Estimates for ideal, clean interfaces

crystal & method & remark & work of separation W$_{sep}$ [J/m²] \\
\hline
I41md NbAs(001) on Im-3m Nb(110) & surrogate r2SCAN+rVV10 & - & 4.76 \\
I41/amd Sn(100) on Pm-3m SmRh(111) & surrogate r2SCAN+rVV10 & - & 2.51 \\
Pna21 ZnGeN2(010) on Cmc21 Bi2SiO5(100) & surrogate r2SCAN+rVV10 & - & 2.5 \\
Fm-3m Pd(111) on I4/mcm Zr2Ni(101) & surrogate r2SCAN+rVV10 & - & 4.87 \\
Sr$_{4}$P$_{2}$O(001) with a WSe$_{2}$(0001) overlayer & surrogate r2SCAN+rVV10 & - & 0.49 \\
WO$_{3}$(001) with an Ir$_{2}$Si(010) overlayer & surrogate r2SCAN+rVV10 & this method failed a lab check: work of separation & 0.95 \\
I-42d CuGaSe2(110) on Pbca ZnAs(010) & surrogate r2SCAN+rVV10 & - & 0.68 \\
Pm-3m YbPd(111) on P63/mmc La(0001) & surrogate r2SCAN+rVV10 & - & 2.63 \\
Cu$_{2}$CdSiTe$_{4}$(001) with a BaO(100) overlayer & surrogate r2SCAN+rVV10 & - & 0.64 \\
ZrB$_{2}$(0001) with a Mo$_{5}$Si$_{3}$(101) overlayer & surrogate r2SCAN+rVV10 & - & 4.65 \\
SrZn$_{2}$P$_{2}$(0001) with an Ag$_{2}$BaSnS$_{4}$(001) overlayer & surrogate r2SCAN+rVV10 & - & 0.56 \\
I-42d CuInSe2(101) on Fm-3m Li2O(111) & surrogate r2SCAN+rVV10 & - & 0.25 \\
Cu$_{2}$SnS$_{3}$(010) with a Ti(0001) overlayer & surrogate r2SCAN+rVV10 & this method failed a lab check: work of separation & 3.47 \\
PdCoO$_{2}$(0001) with a Bi$_{2}$Ir$_{2}$O$_{7}$(111) overlayer & surrogate r2SCAN+rVV10 & - & 3.26 \\
Pm-3m CuAu3(100) on Fm-3m Rb2Se(111) & surrogate r2SCAN+rVV10 & this method failed a lab check: work of separation & 0.66 \\
P4/mmm CoPt(100) on Cmcm Hf3AlN(001) & surrogate r2SCAN+rVV10 & - & 4.36 \\
BeO(10$\bar{1}$0) with a Ca$_{2}$Sn(100) overlayer & surrogate r2SCAN+rVV10 & - & 0.91 \\
CuGaS$_{2}$(101) with a Ba$_{3}$V$_{2}$O$_{8}$(01$\bar{1}$2) overlayer & surrogate r2SCAN+rVV10 & - & 0.89 \\
I4mm BaSrTi2O6(100) [perovskite (110)] on Pm-3m Rb3AuO(110) & surrogate r2SCAN+rVV10 & - & 0.67 \\
Au(111) with a Mo$_{3}$Ga(110) overlayer & surrogate r2SCAN+rVV10 & - & 3.65 \\
Mg$_{2}$Ge(111) with an In(101) overlayer & surrogate r2SCAN+rVV10 & this method failed a lab check: work of separation & 0.89 \\
MgF$_{2}$(100) with an In$_{2}$Ge$_{2}$O$_{7}$(111) overlayer & surrogate r2SCAN+rVV10 & - & 1.36 \\
TiC(100) with an AlTi$_{4}$N$_{3}$(0001) overlayer & surrogate r2SCAN+rVV10 & - & 4.28 \\
KMgF$_{3}$(100) with a NiS(02$\bar{2}$1) overlayer & surrogate r2SCAN+rVV10 & this method failed a lab check: work of separation & 0.27 \\
Fm-3m Co(111) on I4/mcm BaTe2(100) & surrogate r2SCAN+rVV10 & this method failed a lab check: work of separation & 1.41 \\
Cs$_{2}$HgO$_{2}$(001) with a BaSiO$_{3}$(001) overlayer & surrogate r2SCAN+rVV10 & - & 0.48 \\
ScSi(010) with a CuAl$_{2}$(110) overlayer & surrogate r2SCAN+rVV10 & - & 2.54 \\
CuInO$_{2}$(01$\bar{1}$2) with a RbCaF$_{3}$(110) overlayer & surrogate r2SCAN+rVV10 & - & 1.03 \\
GdTaO$_{4}$(11$\bar{1}$) with a TiSi(001) overlayer & surrogate r2SCAN+rVV10 & this method failed a lab check: work of separation & 1.41 \\
P63/mmc TaS2(0001) on P4/nmm LaOF(100) & surrogate r2SCAN+rVV10 & this method failed a lab check: work of separation & 0.59 \\
RbI(110) with an ErAuSn(110) overlayer & surrogate r2SCAN+rVV10 & - & 0.54 \\
Fm-3m DyH2(110) on Pm-3m LaZn(100) & surrogate r2SCAN+rVV10 & - & 1.55 \\